Approximate values from a learned model:

At the ML-r2SCAN with HSE06 band edges level, N on the Li site (N$_{\mathrm{Li}}$) in Li$_5$N$_4$Tc (#59) (remark: further charges may be stable) shows a (0/−) thermodynamic transition level above the valence band edge of 2.5 eV. At the ML-r2SCAN with HSE06 band edges level, Li on Cd's site in Cu2CdSiTe2S2 (Fmm2) (remark: further charges may be stable) shows a (0/−) thermodynamic transition level above the valence band edge of 0.0 eV. According to ML-r2SCAN with HSE06 band edges, interstitial H (H$_{\mathrm{i}}$) in orthorhombic Al$_2$Mo$_3$O$_{12}$ (remark: further charges may be stable) has a (0/−) thermodynamic transition level above the valence band edge of 5.0 eV. At the ML-DD-RSH-CAM level, Tl on the S site (Tl$_{\mathrm{S}}$) in S$_5$Tl$_6$U (#1) (remark: further charges may be stable) shows a (0/−) thermodynamic transition level above the valence band edge of 1.3 eV. According to ML-r2SCAN with HSE06 band edges, an Al-on-Ge substitution (Al$_{\mathrm{Ge}}$) in As$_3$Ge$_2$PZn$_2$ (#5) (remark: further charges may be stable) has a (0/−) thermodynamic transition level above the valence band edge of 0.0 eV. At the ML-DFT-HSE06 level, a Rh-on-Al substitution (Rh$_{\mathrm{Al}}$) in ordered Ga$_{0.5}$Al$_{1.5}$O$_3$ (#2) (remark: further charges may be stable) shows a (0/−) thermodynamic transition level above the valence band edge of 4.5 eV. At the ML-DD-RSH-CAM level, interstitial H (H$_{\mathrm{i}}$) in AgO$_5$PRu (#15) (remark: further charges may be stable) shows a (0/−) thermodynamic transition level above the valence band edge of 2.6 eV. At the ML-r2SCAN with HSE06 band edges level, a Li-on-Ca substitution (Li$_{\mathrm{Ca}}$) in Ca$_6$O$_6$S$_{14}$V$_5$Y (#5) (remark: further charges may be stable) shows a (0/−) thermodynamic transition level above the valence band edge of 0.5 eV. At the ML-DFT-HSE06 level, a Si-on-B substitution (Si$_{\mathrm{B}}$) in As$_2$BK$_3$ (#15) (remark: further charges may be stable) shows a (0/−) thermodynamic transition level above the valence band edge of 1.3 eV. At the ML-r2SCAN with HSE06 band edges level, a La-on-Zr substitution (La$_{\mathrm{Zr}}$) in O$_2$Zr (#14) (remark: further charges may be stable) shows a (0/−) thermodynamic transition level above the valence band edge of 0.7 eV. At the ML-r2SCAN+rVV10 with HSE06 band edges level, Ga on the Ca site (Ga$_{\mathrm{Ca}}$) in CaGa$_2$Te$_4$ (#125) (remark: further charges may be stable) shows a (0/−) thermodynamic transition level above the valence band edge of 0.5 eV. According to ML-DFT-HSE06, a Li-on-Ga substitution (Li$_{\mathrm{Ga}}$) in Ga$_5$P$_3$Te$_3$ (#8) (remark: further charges may be stable) has a (0/−) thermodynamic transition level above the valence band edge of 0.0 eV. According to ML-r2SCAN with HSE06 band edges, an In-on-Sn substitution (In$_{\mathrm{Sn}}$) in Cu$_2$MgS$_4$Sn (#121) (remark: further charges may be stable) has a (0/−) thermodynamic transition level above the valence band edge of 0.1 eV. At the ML-DFT-HSE06 level, a N-on-O substitution (N$_{\mathrm{O}}$) in Ba$_7$MoNb$_4$O$_{20}$ (#156) (remark: further charges may be stable) shows a (0/−) thermodynamic transition level above the valence band edge of 1.5 eV. At the ML-r2SCAN+rVV10 with HSE06 band edges level, a N-on-S substitution (N$_{\mathrm{S}}$) in ordered W$_{0.5}$Mo$_{0.5}$S$_2$ (#164) (remark: further charges may be stable) shows a (0/−) thermodynamic transition level above the valence band edge of 0.2 eV. At the ML-DD-RSH-CAM level, an As-on-Te substitution (As$_{\mathrm{Te}}$) in Li$_4$Na$_2$OTe$_2$ (#4) (remark: further charges may be stable) shows a (0/−) thermodynamic transition level above the valence band edge of 1.7 eV. According to ML-DD-RSH-CAM, Ga on the Sm site (Ga$_{\mathrm{Sm}}$) in BaGaO$_4$Sm (#19) (remark: further charges may be stable; 4f levels left out) has a (0/−) thermodynamic transition level above the valence band edge of 4.9 eV. According to ML-r2SCAN+rVV10 with HSE06 band edges, Os on the F site (Os$_{\mathrm{F}}$) in ClF$_3$Os (#2) (remark: further charges may be stable) has a (0/−) thermodynamic transition level above the valence band edge of 2.0 eV. At the ML-r2SCAN with HSE06 band edges level, a Fe-on-Sc substitution (Fe$_{\mathrm{Sc}}$) in Ba$_3$O$_9$Sc$_4$ (#166) (remark: further charges may be stable) shows a (0/−) thermodynamic transition level above the valence band edge of 3.5 eV. At the ML-r2SCAN with HSE06 band edges level, a Hg-site vacancy (V$_{\mathrm{Hg}}$) in BaGe$_4$Hg$_2$S$_6$ (#61) (remark: further charges may be stable) shows a (0/−) thermodynamic transition level above the valence band edge of 0.5 eV. According to ML-DD-RSH-CAM, a K-on-Ba substitution (K$_{\mathrm{Ba}}$) in Ba$_2$Si (#62) (remark: further charges may be stable) has a (0/−) thermodynamic transition level above the valence band edge of 0.0 eV. According to ML-r2SCAN+rVV10 with HSE06 band edges, a Mn-on-Al substitution (Mn$_{\mathrm{Al}}$) in AgAlTe$_4$Zn$_2$ (#121) (remark: further charges may be stable) has a (0/−) thermodynamic transition level above the valence band edge of 0.4 eV. At the ML-DD-RSH-CAM level, a Bi-site vacancy (V$_{\mathrm{Bi}}$) in Ag$_3$BiTe$_3$ (#148) (remark: further charges may be stable) shows a (0/−) thermodynamic transition level above the valence band edge of 0.0 eV. At the ML-r2SCAN+rVV10 with HSE06 band edges level, V on Ge's site in CuInGeSe4 (I-4) (remark: further charges may be stable) shows a (0/−) thermodynamic transition level above the valence band edge of 1.0 eV.